Ti₃W/a-HfO₂ interface, with 7 interfacial O atoms per nm² by ML-r²SCAN (remark: a learned potential made the glass; this method failed a lab check) -> Φm,eff 3.64 eV
a-SiO₂–B₂O₃–Al₂O₃ (79.5 mol% SiO₂, 13.9 mol% B₂O₃, 6.6 mol% Al₂O₃) by ML-r2SCAN with HSE06's shift (remark: a learned potential made the glass; this method failed a lab check) -> estimated Tauc gap energy ET 7.66 eV
a-SiO₂–P₂O₅–MgO (87.5 mol% SiO₂, 4.2 mol% P₂O₅, 8.3 mol% MgO) by ML-r2SCAN+rVV10 (remark: a learned potential made the glass) -> modulus of elasticity 67 GPa
rhombohedral Zn₃Ta₃GeReN₈ (R3m) by ML-r²SCAN -> elastic shear modulus 107 GPa
Bi/Cd₂SeTe (001) Schottky junction by ML-r²SCAN -> interface energy per unit area 0.50 J m-2
rhombohedral NdZnPO (R-3m), (10-11) face, from the bulk band edges by ML-HSE (remark: 4f levels left out) -> E_vac − E_VBM 4.00 eV
trigonal CaNb₂Bi₈O₁₈ (P-3) by ML-r²SCAN -> high-frequency dielectric constant ε∞ (r2SCAN) 5.74
triclinic CaGe₂F₆ (P-1), (011) face, from the bulk band edges by ML-r2SCAN+rVV10 -> E_vac − E_VBM 6.82 eV
amorphous Zr62Al28Mo10 oxynitride with 44% N by ML-r2SCAN with HSE06's shift (remark: a learned potential made the glass; this method failed a lab check) -> estimated Tauc gap energy ET 3.15 eV
monoclinic K₂CeO₃ (C2/m) by ML-HSE06, on the structure from r2SCANh -> ion-clamped dielectric constant from the HSE06 hybrid functional 3.35
rhombohedral bismuth trioxide (R-3c), (10-11) face by ML-r2SCAN+rVV10 -> surface energy per unit area 0.40 J m-2
triclinic K₅Na₃Cr₄O₁₆ (P1), K-on-Na antisite defect by ML-HSE (remark: further charges may be stable) -> charge-state transition level (+/0) referenced to the VBM 0.80 eV
Ac2NdHoO6 (P1) by ML-r²SCAN -> high-frequency dielectric constant ε∞ (r2SCAN) 4.07
Ba₀.₅Sr₀.₅HfO₃/KTaO₃ heterojunction (substrate: SrTiO₃(001)) by an ML model of a dielectric-dependent hybrid + SOC (remark: this method failed a lab check) -> valence band discontinuity ΔEv (positive if higher in the first layer) 0.03 eV
Ru(0001) on KBr(110) (rock salt structure) by ML-r2SCAN+rVV10 with HSE06 band edges -> Schottky barrier Φn 2.08 eV
a-As₀.₇Dy₀.₃O₂.₂ on a 4H-SiC substrate by ML-r2SCAN with hybrid band edges (remark: a learned potential made the glass; this method failed a lab check; 4f levels left out) -> electron injection barrier 0.63 eV